crystal  space group  case  method  remark  result
K₂₀Si₂Sn₅Ge₃Se₃₀  P1  -  ML-r2SCAN and r2SCAN+rVV10  -  static dielectric constant ε0 8
Si₁₋ₓGeₓ (x = 0.0625)–Si₁₋ₓGeₓ (x = 0.90625) heterointerface, pseudomorphic on Si(110)  -  -  ML-HSE06 with spin–orbit coupling  this method failed a lab check  conduction band lineup (second layer measured from the first layer) 0.1 eV
CrInZnS₄(011) slab  Imma  -  an ML model of the study of adsorption in HSE06 (starting from r2SCAN's structures)  -  HSE06 adsorption energy of CO -0.6 eV
ZnBeSi₂P₄  I4̄  Se_P center  ML-r2SCAN with HSE06 band edges  further charges may be stable  acceptor level (0/−) above Ev 2.1 eV
amorphous Si54N24Hf22 oxide  -  -  ML-r2SCAN+rVV10  a learned potential made the glass  per-atom formation energy -2.9 eV atom⁻¹
MoPd₂  P4/mcc  -  ML-r²SCAN  -  plasma frequency 6.3 eV
CrP2 on GaP(110)  -  -  ML-r²SCAN  -  interfacial energy per unit area (γ_int) 1.4 J/m2
SrZnO2  P3121  Fe on Zn's site  ML-r2SCAN with HSE06 band edges  further charges may be stable  donor level (+/0) above Ev 2.9 eV
CoAuSi₂  Pmmm  -  ML-r²SCAN  -  E_form -0.1 eV atom⁻¹
Ta₄N₅  I4/m  -  ML-GGA-PBEsol  -  compression modulus 318 GPa
trigonal MgO₂H₂(0001) contacted by tetragonal ditantalum silicide (101)  -  -  ML-r2SCAN+rVV10 with HSE06 band edges  this method failed a lab check  electron Schottky barrier 1.4 eV
AlMg₂AgTe₄  I4̄2m  Sr_Ag center, in the growth that favours it most  ML-r2SCAN+rVV10 with HSE06 band edges  further charges may be stable  defect formation enthalpy with the Fermi energy at midgap 1.8 eV
Al4Si3  P4/mmm  (001) surface  ML-r²SCAN  -  surface energy σ 0.9 J/m2
CoAl9  I4/m  -  ML-r²SCAN  -  ρ(300 K) 12 μΩ-cm
tricobalt boride/aluminum nitride (101̄0) Schottky junction  -  -  ML-r²SCAN  -  interfacial energy per unit area (γ_int) 3.0 J/m2
Bi₃Ti₁₃  Amm2  -  ML-r²SCAN  -  E_form -0.1 eV atom⁻¹
amorphous HfO₂–Nb₂O₅–SiO₂ (56.1 mol% HfO₂, 22 mol% Nb₂O₅, 22 mol% SiO₂)  -  -  ML-r2SCAN with HSE06's shift  a learned potential made the glass; this method failed a lab check  predicted optical band gap (Tauc) 4.4 eV
AgTaO3/K0.5Na0.5TaO3 on K0.5Na0.5TaO3(001)  -  -  an ML model of a dielectric-dependent hybrid with spin–orbit coupling  this method failed a lab check  valence band lineup (first layer measured from the second layer) 0.7 eV
Ti2CuAuSi2  Pmn21  -  ML-r²SCAN  -  plasma frequency 1.7 eV
AlₓGa₁₋ₓAs (x = 0.5)–HgₓMg₁₋ₓS (x = 0.6875) heterointerface, pseudomorphic on CdS(001)  -  -  ML-HSE06 with spin–orbit coupling  this method failed a lab check  valence band lineup (first layer measured from the second layer) 0.9 eV
In₆Ta₃B₅  Immm  -  ML-GGA-PBEsol  -  compression modulus 91 GPa
Tl impurity in Mo at T = 450 K  -  -  ML-r²SCAN  -  Gibbs free energy of grain boundary segregation -1.4 eV
AlFrRb₂F₆  R3̄  -  ML-r²SCAN  -  E_form -3.4 eV atom⁻¹
Ra3Nb2O2(PO4)4  P-1  Cl on O's site, in the growth that favours it most  ML-r2SCAN with HSE06 band edges  further charges may be stable  defect formation enthalpy with the Fermi energy at midgap 0.2 eV